Estimated by a model fitted to DFT

Task: estimate the ML-predicted r2SCAN result for interstitially diffusing Fe, q = +1 in zinc-blende ZnSe.
Answer: diffusion barrier 0.37 eV

Q: What does ML-predicted r2SCAN give for vacancy-mediated Br diffusion in CoSi2 [Fm-3m] (fluorite-type, on Co's site, paired with a vacancy of Co)?
A: The activation energy for migration is 2.72 eV.

Q: What does ML-predicted r2SCAN give for the I_O-V_O pair carrying total charge +1 in Y2O3 (bixbyite)?
A: The migration energy is 2.83 eV.

Q: What does ML-predicted r2SCAN give for mobile interstitial In in the +1 charge state in tetragonal ZrO2?
A: The migration barrier is 1.45 eV.